Rough figures, taken from calculations and perturbed at random

Compound & Space group & Case & Method & Remark & Result \\
\hline
monoclinic hafnium dioxide & - & vacancy–vacancy defect pair (V$_{Hf}$–V$_{O}$) & approximate HSE06 hybrid DFT & the host may rearrange around v_Hf–v_O(0) & E(0/2-) - E$_{VBM}$ 1.52 eV \\
4H-SiC & P63mc & vacancy of Si next to interstitial F & approximate HSE06 hybrid DFT & v_Si–F_i can rearrange into a lower defect; v_Si can rearrange into a lower defect & E$_b$ (energy released on pairing) for V$_{Si}^{-}$ + F$_{i}^{+}$ -> (V$_{Si}$–F$_{i}$)$^{0}$ 4.63 eV \\